monoclinic La₃Pd₄Sn₇ (space group C2/m)
functional: ML-r2SCAN
interband ε2 (1.25 eV): 32.8

orthorhombic NdSc₄Te₅ (space group Immm)
functional: ML-r2SCAN+rVV10
interband ε2 (1.25 eV): 3.61

tetragonal Ba₂CaAl₃Sn₄ (space group P4̄m2)
functional: ML-r2SCAN
interband ε2 (1.25 eV): 16.6

Sc4InGaP2 (space group P-6m2)
functional: ML-r2SCAN
interband ε2 (1.25 eV): 17.6